Estimates, from a fitted model

Columns: ML-estimated longitudinal sound speed [km/s]; ML-estimated melting point T_m [kelvin]; ML-estimated Young's modulus [GPa]; ML-estimated coefficient of linear thermal expansion [10⁻⁶ K⁻¹]; ML-estimated enthalpy of formation ΔH_f [eV per atom]
Cr2AlO: 6.8 1716 198 11.9 -1.1
CsBP4O12: 4.9 1018 61 20.0 -2.5
Na2TcBr2Cl4: 3.0 654 19.5 30.1 -1.4
NiCuSb: 4.6 1200 127 15.1 -0.17
InCu3O4: 5.4 1395 112 9.5 -1.0
RbInGe2O6: 5.2 1611 106 8.4 -2.0
YSb2: 4.0 1484 82 13.9 -0.9
Cu2Cr3PSe8: 4.0 1150 65 11.2 -0.52
Y5B2C5: 6.3 2157 135 8.2 -0.61
Mg2Sc2Si2S9: 6.2 1434 79 10.6 -1.5
Sr7B4Te13: 3.0 1109 32.4 16.8 -1.0
ScFe3: 5.7 1642 162 12.2 -0.18
Al3TlS5: 3.8 1183 37.6 12.7 -1.2
Zn3Cr2(SiSe4)3: 3.9 1257 62 10.0 -0.69
BaMo6Se8: 3.6 1519 70 14.8 -0.8
Li5GeAs3: 4.7 1194 68 19.5 -0.63